Formula  Symmetry  Theory  Remark  Result
1L-ZrS₂ on a ZrC(100) electrode  -  ML-r2SCAN+rVV10 with HSE06 band edges  this method failed a lab check  electron barrier 0.3 eV
tetragonal Co₄Ga  I4/m, tetragonal  ML-DFT-r2SCAN  -  plasma frequency 6.6 eV
trigonal BaAgScF₆  P3̄1c, trigonal  ML-DFT-r2SCAN  -  shear modulus 13 GPa
P6₃/m Nb₃S₄(101̄0) contact on I4/mmm OsAl₂(001)  -  ML-r2SCAN+rVV10 with HSE06 band edges  this method failed a lab check  electron barrier 0.4 eV